Q: What does ML-DFT-r2SCAN give for a (313̄)-oriented surface of Tl₂ZnSiTeS₃ (space group Cm)?
A: The surface energy is 0.20 J/m².

Q: What does ML-DFT-HSE06 give for a (1̄11)-oriented surface of ordered Na₁.₅Li₁.₅AsS₃ (space group P1̄) (from the bulk band edges)?
A: The ionization potential is 5.60 eV.

Q: What does ML-DFT-HSE06 give for a carbon atom occupying a selenium lattice site (C_Se) in Cu₂HgSiTe₂Se₂ (space group C2) (remark: further charges may be stable)?
A: The transition level above valence band (0/-1) is 0.14 eV.

Task: estimate the ML-r²SCAN+rVV10 result for C36H24Cs6O8S4Zn2 (space group P-1).
Answer: mean electron effective mass 6.0 electron masses

Q: What does ML-r²SCAN+rVV10 give for InSn₁₄Bi₂Se₂₂ (space group P3m1)?
A: The predicted band gap is 0.00 eV.

Q: What does ML-DFT-r2SCAN give for amorphous Ta78Sc18Mg4 oxide (remark: a learned potential made the glass)?
A: The static dielectric constant is 18.6.

Q: What does ML-r²SCAN+rVV10 give for AgSbGeTe₃ (space group P2₁/m)?
A: The formation energy is -0.03 eV per atom.

Q: What does ML-DFT-r2SCAN give for SrLa5CuO9 (space group Cmme)?
A: The hole mass is 4.5 m_e.